crystal, space group, case, functional, remark, result
"Zn0.5625Mg0.4375S0.125Se0.875/ZnSeTe (Te fraction 0.25) heterojunction, (001) orientation, at the in-plane lattice constant of GaAs", -, -, ML-HSE06 with spin–orbit coupling, this method failed a lab check, hole barrier from the first layer into the second -0.88 eV
amorphous Si70Al20Y10 oxide, -, -, ML-r2SCAN with HSE06's shift, a learned potential made the glass; this method failed a lab check, predicted Tauc gap 6.67 eV
Hf2TiVGe2, Immm, -, ML-r²SCAN, -, bulk modulus 147 GPa
Ti2SnO6(10-11), P-31m, -, ML-r²SCAN, -, surface energy 1.08 J/m2
Sr4GaBiO5, P1, -, ML-r2SCAN+U, -, shear modulus 34.1 GPa
CaBi3Y3TiO12, P1, -, ML-r2SCAN+U, -, mean electron mass 1.59 m_e
a-Pb0.54Ti0.25La0.12W0.09O1.49, -, -, ML-r2SCAN+rVV10, a learned potential made the glass, formation energy -2.34 eV/atom
Au, P6_3/mmc, Sc in dilute solid solution, ML-r²SCAN, -, heat of solution from its element -2.43 eV